Machine-learning estimates, not calculations

Al on interstitial sites, q = +1 in TiO2 (anatase) was studied in ML-predicted r2SCAN, where its long-range migration barrier equals 1.33 eV. F on Se's site next to interstitial Ni in zinc-blende ZnSe was studied in ML-estimated HSE06, where its binding energy (attraction positive) for F_Se(+1) + Ni_i(+2) → F_Se–Ni_i(+3) equals -0.55 eV. Re on the Zn site paired with a Sn_Zn substitution in zinc-blende ZnS was studied in surrogate HSE06, where its binding energy of the +1 complex equals 0.49 eV. Within ML-HSE06, interstitial Be next to interstitial Ni in zinc-blende AlAs is found to have a binding energy of the pair in charge state +2 of 0.28 eV.